These calculated values have been blurred a little, so none is exact

Compound & Case & Functional & Binding energy (positive if they attract) (Fermi level at mid-gap) [eV] \\
\hline
polar orthorhombic HfO2 & Y on Hf's site next to a vacancy of O & approximate HSE06 & 1.18 \\